Surrogate-model predictions

crystal, system, theory, "pair binding energy (neutral pair from neutral constituents, positive = bound) [eV]"
ferroelectric orthorhombic HfO2, lutetium dopant on a hafnium site next to a carbon dopant on an oxygen site, estimated HSE06, 2.88